Estimated by a model fitted to DFT

1. zircon (ZrSiO4), yttrium–beryllium complex (YSi–BeZr): ML-predicted HSE pairing energy (Be(Zr)× + Y(Si)× ⇌ (Be(Zr)-Y(Si))×, energy cost of separating the pair) 2.36 eV
2. MgO, vacancy–iron complex (VO–FeMg): ML-estimated HSE (remark: shallow levels aren't counted) (+/0) thermodynamic transition level above the valence band edge 3.69 eV
3. sinoite (Si2N2O), complex formed by interstitial vanadium and a zinc dopant on a silicon site: surrogate HSE pairing energy (neutral pair from neutral constituents, energy cost of separating the pair) 6.82 eV
4. sapphire (Al2O3), oxygen–tin complex (O(i)–Sn(Al)): ML-estimated HSE pairing energy (neutral pair from neutral constituents, energy cost of separating the pair) 2.04 eV
5. c-BAs, potassium–vacancy complex (K(i)–V(B)): ML-predicted HSE pairing energy (V(B)′′ + K(i)• ⇌ (V(B)-K(i))′, energy cost of separating the pair) 2.02 eV
6. beta-Si3N4, yttrium–strontium complex (YSi–SrSi): ML-estimated HSE pairing energy (Sr(Si)× + Y(Si)× ⇌ (Sr(Si)-Y(Si))×, energy cost of separating the pair) 1.23 eV
7. α-quartz SiO2, vacancy–tin complex (VO–SnSi): ML-predicted HSE pairing energy (Sn(Si)× + V(O)•• ⇌ (Sn(Si)-V(O))••, energy cost of separating the pair) 1.24 eV
8. TiC [Fm-3m], tellurium–vacancy pair moving on the carbon sublattice, rock-salt: estimated r²SCAN migration barrier 5.49 eV
9. 2H-WSe2, fluorine–vacancy complex (F(i)–V(Se)): surrogate HSE pairing energy (V(Se)× + F(i)′ ⇌ (V(Se)-F(i))′, energy cost of separating the pair) 0.77 eV
10. AlAs, nickel–manganese complex (Ni(i)–Mn(Al)): ML-HSE (remark: shallow levels aren't counted) (0/-) thermodynamic transition level above the valence band edge 1.04 eV
11. zinc-blende ZnSe [F-43m], Ca on Zn's site next to Nb on Zn's site: ML-predicted HSE (remark: shallow levels aren't counted) (+/0) thermodynamic transition level above the valence band edge 1.95 eV
12. monoclinic ZrO2 [P21/c], Hf on Zr's site next to S on O's site: ML-estimated HSE pairing energy (Hf(Zr)× + S(O)•••••• ⇌ (Hf(Zr)-S(O))••••••, energy cost of separating the pair) -0.02 eV